Surrogate-model predictions

We ran ML-predicted r²SCAN+rVV10 on Pm-3n Cr3Si(110) on Fm-3m TaN(100) and found that its interface separation energy is 4.33 J m-2.
When tetragonal YSi<sub>2</sub>(103) on Zr(10-11) is calculated with ML-predicted r²SCAN+rVV10, the interface separation energy is 3.14 J m-2.
When Cd(10-10) on SrMg<sub>2</sub>Bi<sub>2</sub>(10-11) is calculated with ML-predicted r²SCAN+rVV10 (remark: this method failed a lab check: work of separation), the interface separation energy is 0.72 J m-2.
When Hf(10-10) on Hf<sub>3</sub>AlN(001) is calculated with ML-predicted r²SCAN+rVV10, the interface separation energy is 3.75 J m-2.
When In(110) on ThRh<sub>3</sub>(110) is calculated with ML-predicted r²SCAN+rVV10, the interface separation energy is 3.63 J m-2.
We ran ML-predicted r²SCAN+rVV10 on FePt(100) on Si<sub>3</sub>Ge(112) [diamond structure (110)] (remark: this method failed a lab check: work of separation) and found that its interface separation energy is 3.59 J m-2.
We ran ML-predicted r²SCAN+rVV10 on P4/mmm CoPt(001) on Im-3m Nb(100) and found that its interface separation energy is 4.64 J m-2.
When Cu<sub>3</sub>Al(100) on Be(0001) is calculated with ML-predicted r²SCAN+rVV10, the interface separation energy is 2.99 J m-2.